According to ML-r²SCAN, BaRhTi$_{2}$ (space group Pmm2) has an interband ε$_{2}$ at 0.5 eV of 48.
According to ML-r²SCAN, BiNiInO6 (space group P42nm) has an interband ε$_{2}$ at 0.5 eV of 7.
According to ML-r²SCAN, Zr$_{7}$Zn$_{8}$Si$_{7}$Pt$_{3}$ (space group P-62c) has an interband ε$_{2}$ at 0.5 eV of 46.
At the ML-r²SCAN level, GaV$_{5}$Nb$_{14}$Zr$_{2}$ (space group C2/m) shows an interband ε$_{2}$ at 0.5 eV of 148.
According to ML-r²SCAN, In$_{2}$Au$_{4}$Tb (space group I4/mmm) has an interband ε$_{2}$ at 0.5 eV of 65.
According to ML-r²SCAN, Sr$_{2}$Si$_{3}$Ag$_{5}$Pt$_{12}$ (space group Pm) has an interband ε$_{2}$ at 0.5 eV of 78.
At the ML-r2SCAN+rVV10 level, Pb2InCl (space group Cmcm) shows an interband ε$_{2}$ at 0.5 eV of 9.
According to ML-r²SCAN, Zr3Fe3SnGe2 (space group P-62m) has an interband ε$_{2}$ at 0.5 eV of 51.
According to ML-r²SCAN, GaSi$_{9}$Ir$_{10}$Rh$_{4}$ (space group P2/c) has an interband ε$_{2}$ at 0.5 eV of 40.
According to ML-r²SCAN, LaMg$_{6}$Al$_{3}$Sb$_{2}$Pt$_{3}$ (space group P4/mmm) has an interband ε$_{2}$ at 0.5 eV of 27.
At the ML-r²SCAN level, ZrMgSc$_{2}$As$_{4}$ (space group P2/m) shows an interband ε$_{2}$ at 0.5 eV of 2.9.
According to ML-r²SCAN, In$_{6}$IrLa (space group P4/mmm) has an interband ε$_{2}$ at 0.5 eV of 59.